Neural-network predictions for real and hypothetical materials

[ML-r2SCAN] non-crystalline Si0.68Mg0.2Sc0.12O1.74 (remark: a learned potential made the glass): estimated gap with tail states = 4.36 eV
[ML-HSE06] non-crystalline Ga7Se53Si11Te29 (remark: a learned potential made the glass): estimated gap without tail states = 1.78 eV
[ML-HSE06] amorphous As49La43Sc8 oxynitride with 22% N (remark: a learned potential made the glass): estimated gap with tail states = 3.87 eV
[ML-HSE06] non-crystalline Sb12Se11Si77 (remark: a learned potential made the glass): estimated gap without tail states = 1.82 eV
[ML-HSE06] amorphous Ga81Al12La7 oxide (remark: a learned potential made the glass): estimated gap with tail states = 4.37 eV
[ML-HSE06] non-crystalline SiLaYOxNy (Si:La:Y = 58:28:14, O:N = 83:17) (remark: a learned potential made the glass): estimated gap with tail states = 4.70 eV
[ML-r2SCAN] amorphous Sb59Sc41 oxide (remark: a learned potential made the glass): estimated gap with tail states = 2.98 eV
[ML-r2SCAN+D3] amorphous Ge40Si19S41 (remark: a learned potential made the glass): estimated gap without tail states = 1.55 eV
[ML-r2SCAN+D3] non-crystalline Ge15Se69Si16 (remark: a learned potential made the glass): estimated gap without tail states = 1.91 eV
[ML-HSE06] non-crystalline SiMgOxNy (Si:Mg = 66:34, O:N = 61:39) (remark: a learned potential made the glass): estimated gap with tail states = 4.23 eV
[ML-HSE06] amorphous Ga22As20Te30Se28 (remark: a learned potential made the glass): estimated gap without tail states = 1.70 eV
[ML-HSE06] amorphous Ge41Sb18Si41 (remark: a learned potential made the glass): estimated gap without tail states = 1.60 eV